{"compound": "interface between amorphous Nb₂Se₅ and single-layer MoS₂", "method": "ML-r2SCAN with hybrid band edges", "remark": "a learned potential made the glass; this method failed a lab check", "electron barrier [eV]": 0.87}
{"compound": "Pt(001) in contact with scheelite-type SrMoO₄(001)", "method": "ML-r2SCAN+rVV10 with HSE06 band edges", "electron barrier [eV]": 1.60}
{"compound": "monoclinic CaGa(HNpO₄)(NpO₄)·2H₂O (001) surface", "space_group": "P2₁", "method": "ML-r2SCAN+rVV10", "ionization energy [eV]": 5.68}
{"compound": "CuGeC", "space_group": "P3", "system": "(0001) surface", "method": "ML-RPBE", "adsorption energy of Cl by RPBE [eV]": -0.50}
{"compound": "amorphous Ba₄₉Te₄₅Sn₆", "method": "ML-r2SCAN+rVV10", "remark": "a learned potential made the glass", "density [g/cm³]": 5.26}
{"compound": "monoclinic GaSc₃N₄", "space_group": "P2/c", "method": "ML-r2SCANh", "estimated band gap [eV]": 1.70}
{"compound": "tetragonal CdBeI₄", "space_group": "I4₁/a", "method": "ML-r2SCAN+rVV10", "mean lattice thermal conductivity with one isotope of each element at 300 K by the Boltzmann equation in r2SCAN [W/(m K)]": 0.55}
{"compound": "Sc11Nb3O24", "space_group": "P1", "method": "ML-r2SCAN+rVV10", "estimated band gap [eV]": 3.62}